Estimates, from a fitted model

# ML-estimated electron effective mass m_e* [m_e]; ML-estimated bulk modulus [GPa]; ML-estimated band gap [electronvolts]; ML-estimated melting temperature [K]; ML-estimated atomic volume Ω [Å³ per atom]
TlCrTe1.4Se0.6 is 0.449 40 0.19 1100 26
Zn2Ge (Fm-3m) is 0.154 72 0.71 790 17.9
BiBa2H3SeBr2 is 0.63 22 1.83 810 26
PrAs2 is 0.404 70 0.49 1600 24
MoFeIO6 is 2.47 65 2.18 1000 13.9
Nd0.54Y0.46AlO3 is 1.24 190 6.50 2100 10.6
Ca24Ge3N20 is 0.408 80 1.93 1700 17.0
Ag4Al10SeS16 is 0.328 57 3.48 1400 21
Tl3SbSe3 is 0.325 19 1.26 620 30
In0.987Eu0.013Te is 0.257 30 0.41 940 31
Ba3S2Te is 0.451 41 3.34 2100 36
H3As is 0.64 5.8 5.30 220 14.8
AlTeBr is 0.59 14 3.20 880 33
Cd2Si is 0.155 63 0.51 850 22
Te0.25Os0.75O2 (No. 205) is 1.05 190 1.03 1500 11.6
MnBa5As9 is 0.82 42 0.52 1300 29
Sr7F12Br2 is 0.56 67 8.12 1500 17.3
Tl3BiLi3H3S6 is 0.448 20 1.66 700 21
RbNaSe is 0.267 21 2.70 1100 31
Mg7Gd2Ge5 is 0.396 60 0.54 1500 22
SnZrCa2O6 (No. 14) is 0.69 160 4.40 2500 12.6
Ba0.24Sr0.76MoO4 is 3.40 65 4.45 1700 15.0
Ca7H12Br2 is 1.64 44 4.03 1200 13.9
Zn2AlLaO5 (No. 194) is 0.428 140 4.27 1800 12.1